Estimated by a model fitted to DFT

[estimated HSE06] 4H-SiC, Cd_C-H_i pair: reaction energy gain for Cd_C(-2) + H_i(+1) → Cd_C–H_i(-1) = 2.39 eV
[estimated HSE06] diamond-cubic Ge, nearest-neighbor pair of N substituting for Ge and a Bi atom occupying a Ge site: binding energy of the 0 complex = 1.32 eV
[estimated HSE06] periclase (MgO), Ni at an interstitial site and one Be atom in place of a host Mg atom side by side: stabilization energy of the pair in Be_Mg(0) + Ni_i(+1) → Be_Mg–Ni_i(+1) = 1 eV
[ML-HSE06] rhombohedral LaAlO3, Mg on La's site next to interstitial H: binding energy (positive if they attract) (Fermi level at mid-gap) = 0.84 eV
[estimated HSE06] β-Ga2O3, nearest-neighbour configuration of the F_O substitutional defect and the C-on-Ga substitution: binding energy (positive if they attract) (C_Ga(+1) + F_O(+1) → C_Ga–F_O(+2)) = 0.42 eV
[ML-HSE06] wurtzite AlN, complex of substitutional C on the N sublattice and a N interstitial: charge-conserving binding energy for C_N(+1) + N_i(+1) → C_N–N_i(+2) = 3.13 eV
[estimated HSE06] bixbyite In2O3 (Ia-3), one Nb atom in place of a host In atom paired with a single Nb atom replacing In at nearest-neighbour distance: binding energy of the pair in charge state +4 = -1.1 eV
[ML-estimated HSE06] α-aluminum(III) oxide, chlorine incorporated on the oxygen sublattice paired with vanadium at an interstitial site: association energy for (Cl_O-vanadium_i)^{2+} from Cl_O^{1+} + vanadium_i^{1+} (> 0 is attractive) = -0.2 eV
[ML-estimated HSE06] zinc-blende InP (F-43m), complex of the Be_i defect and the In vacancy at nearest-neighbour separation: binding energy (positive if they attract) (v_In(-2) + Be_i(+2) → v_In–Be_i(0)) = 2.68 eV
[estimated HSE06] zinc-blende GaAs, nearest-neighbour pair of the Li interstitial and the As_Ga substitutional defect: neutral binding energy = 0.32 eV
[ML-predicted HSE06] α-quartz SiO2, first-neighbour pair formed by the K_i defect and the Sn-on-Si substitution: defect-pair binding energy for Sn_Si(0) + K_i(-1) → Sn_Si–K_i(-1) = 3.42 eV
[estimated HSE06] silicon, Li at an interstitial site adjacent to one Co atom in an interstitial position: binding energy when E_F lies at the valence band's top = -0.28 eV
[ML-predicted HSE06] crystalline InGaZnO4, with Ga and Zn ordered in rows, lanthanum on the indium site paired with a selenium atom occupying an oxygen site: stabilization energy of the pair in La_In(0) + Se_O(0) → La_In–Se_O(0) = -0.03 eV
[ML-HSE06] bulk hexagonal BN, Ca at a site normally held by B and one Be atom in an interstitial position on neighbouring sites: energy released by the reaction Ca_B(-1) + Be_i(+2) → Ca_B–Be_i(+1) = 4.37 eV
[ML-estimated HSE06] HfZrO4 (Pc), complex of copper on the hafnium site and a tungsten atom occupying a hafnium site, an ordered alloy: complex binding energy, Cu_Hf(-3) + W_Hf(0) → Cu_Hf–W_Hf(-3) = 0.21 eV
[ML-predicted HSE06] zinc-blende GaSb, complex of an extra, interstitial hydrogen atom and a Li_i interstitial: E_B (neutral) = 1.23 eV